Machine-learning estimates, not calculations

compound & functional & remark & work of separation [J m-2] \\
\hline
P6₃/mmc InSe(0001)/Fm-3m Rb₂TeCl₆(111) interface & surrogate r²SCAN+rVV10 & - & 0.2 \\
Pnma ZrGe(001)/R-3m Tl₂O(0001) interface & surrogate r²SCAN+rVV10 & this method failed a lab check: work of separation & 0.82 \\
Fm-3m NdSb(100)/I4/mmm K₂MgH₄(001) interface & surrogate r²SCAN+rVV10 & this method failed a lab check: work of separation & 0.31 \\
Pnma PtSi(101)/Cmcm ZrSi(001) interface & surrogate r²SCAN+rVV10 & - & 2.86 \\